Neural-network predictions for materials that may not exist:

CaNi2Mo10 [#63]; ML-DFT (r2SCAN); imaginary dielectric function ε_2 (interband only) at 1.25 eV 50